Estimates for ideal, clean interfaces

- cubic ZrN(100) on a hexagonal PbI2(0001) [4H polytype] substrate: estimated r2SCAN+rVV10 (remark: this method failed a lab check: work of separation) work of separation 0.54 J m-2
- tetragonal NbP(001) on a tetragonal Ti3Ge(110) substrate: estimated r2SCAN+rVV10 work of separation 3.81 J m-2